These calculated values have been blurred a little, so none is exact

crystal, space group, system, method, remark, result
MgO, Fm-3m, "N migration by the vacancy mechanism, rock-salt, on O's site, paired with a vacancy of O, charge -1", approximate r2SCAN, -, migration enthalpy (in all three dimensions) 5.35 eV
BN, P63/mmc, "Li(i)^+1, hexagonal", approximate r2SCAN, -, rate-limiting migration barrier (within the (0 0 1) plane) 0.7 eV
SrTiO3, I4/mcm, "Co_i(+3), tetragonal, unpaired electrons: 2", approximate r2SCAN, "If the spin changes on the way, to 4 unpaired electrons, the barrier in HSE06 could be as low as 1.76 eV", activation energy for migration (in all three dimensions) 2.2 eV
YF3, -, "+5 state of mobile interstitial Ta, orthorhombic", approximate r2SCAN, "The lowest form's or the saddle's largest moves, in the smaller cell and then in HSE06, add up to over 0.8 Å, so HSE06's value is less sure", migration energy (along [0 1 0]) 1.4 eV